| compound | space group | system | method | remark | result |
|---|---|---|---|---|---|
| monolayer HfS2 on Sn(100) | - | - | ML-r2SCAN+rVV10 | - | unrelaxed W_sep 0.40 J m-2 |
| PrSn3Mo3S8 | R3m | - | ML-r2SCAN meta-GGA | - | shear modulus 28.3 GPa |
| Wadsley–Roth Nb9O21(PO4) | I-4, #82 | O vacancy (VO) | ML-DD-RSH-CAM | further charges may be stable | trap level Et − Ev (−1/0) 4.51 eV |
| LaCu2(0001)/Pt3Ge2(001) interface, lattice match 2 | - | - | ML-r2SCAN+rVV10 | this method failed a lab check | work of interfacial separation 2.96 J m-2 |
| amorphous Hf77Zr15Ti8 oxynitride with 50% N | - | - | ML-r2SCAN+rVV10 | a learned potential made the glass | modulus of elasticity 163 GPa |
| Rb2TcBr6 | C2/c, #15 | - | ML-r2SCAN+rVV10 | - | electron effective mass 4.9 mₑ |
| CsS6Hf15C12 | P-31m, #162 | - | ML-DFT (PBEsol) | - | incompressibility 83 GPa |
| Cs2SnTe3(001) slab | Cmce, #64 | - | ML-r2SCAN meta-GGA | - | ionization potential 4.87 eV |
| SrTiO3(100) with a ZrTe3(001) overlayer | - | - | ML-r2SCAN+rVV10 with HSE06 band edges | this method failed a lab check | n-SBH 1.74 eV |
| B2O3-K2O-SiO2-Al2O3 glass (molar ratio 26:25.2:37.4:11.4) | - | - | ML-r2SCAN with HSE06's shift | a learned potential made the glass; this method failed a lab check | predicted band gap energy by the Tauc method 6.37 eV |
| Cu8BiSe2IO12 | Pmmn, #59 | - | ML-r2SCAN+rVV10 | - | predicted band gap 0.40 eV |
| Zn3AlAsSe3 | C2221, #20 | antisite Se on the Zn sublattice (SeZn) | ML-HSE06 hybrid DFT | further charges may be stable | trap level Et − Ev (0/+1) 0.58 eV |
| Fr2NaCrI6 | Fm-3m, #225 | - | ML-r2SCAN+U | - | heat of formation -1.24 eV atom⁻¹ |
| Be4H7Cl | Pmn21, #31 | N interstitial (N_i) | an ML model of the study of a defect (r2SCAN, against HSE06's band edges) | further charges may be stable | mid-gap defect formation energy in the most favourable chemical-potential limit 4.10 eV |
| YZr4Ru5(105) slab | P4/mmm, #123 | - | ML-r2SCAN meta-GGA | - | work function 4.07 eV |
| TiTa3O6(4-3-11) slab | R-3, #148 | - | ML-r2SCAN+rVV10 | - | surface energy γ 1.41 J m-2 |
| P2OS2 | P21/c, #14 | antisite O on the P sublattice (OP) | ML-HSE06 hybrid DFT | further charges may be stable | trap level Et − Ev (0/+1) 0.91 eV |
| Li6SbAsSe8 | C2 | - | ML-r2SCAN meta-GGA | - | average lattice thermal conductivity κL at room temperature without isotope scattering (Boltzmann transport equation, r2SCAN) 1.08 W/(m K) |
| GdInO2 | P4/nmm | - | ML-r2SCAN meta-GGA | - | heat of formation -2.57 eV atom⁻¹ |
| K3La4Hf2GaFe2O14 | P21/c, #14 | - | ML-r2SCAN meta-GGA | - | static dielectric constant κ 23.0 |
| fcc indium | - | Pt in dilute solid solution | ML-r2SCAN meta-GGA | - | solution energy referenced to the solute's elemental chemical potential -0.54 eV |
| AgMoFe2O7 | C2, #5 | temp. 300 K | ML-r2SCAN+U | - | isotopically pure lattice thermal conductivity 1.48 W/(m K) |
| 1L-SnS contacted by Ta2Se | - | - | ML-r2SCAN+rVV10 | - | unrelaxed W_sep 0.34 J m-2 |
| Ti0.54Si0.33Sc0.13O0.77N0.77 glass | - | - | ML-r2SCAN+rVV10 | a learned potential made the glass | gravimetric density 3.67 g/cm3 |
| SrMg14CoO16 | P4/mmm, #123 | temp. 300 K | ML-r2SCAN+U | - | isotopically pure lattice thermal conductivity 10.2 W/(m K) |
| MgAlB4 | Cmmm | Al migration by the vacancy mechanism, path: the easiest | ML-r2SCAN on a learned potential's paths | - | migration barrier 1.29 eV |
| SiO2-WO3 glass (molar ratio 84:16) | - | - | ML-r2SCAN with HSE06's shift | a learned potential made the glass; this method failed a lab check | predicted band gap energy by the Tauc method 4.88 eV |
| BaCaTiSnO6 | F-43m, #216 | - | ML-r2SCAN meta-GGA | - | electron effective mass 2.30 mₑ |
| Rb2NiGeAsP3 | Cmcm | - | ML-r2SCAN+rVV10 | - | predicted band gap 0.68 eV |
| Ti4Al3Si | Pmma, #51 | - | ML-r2SCAN meta-GGA | - | shear modulus 76 GPa |
| Ca2PbZrO6(001) slab | P-1, #2 | from the bulk band edges | ML-HSE06 hybrid DFT | - | ionization potential 6.33 eV |
| Ca2TaNbO7 | P1, #1 | - | ML-HSE06 hybrid DFT | - | high-frequency dielectric constant 4.17 |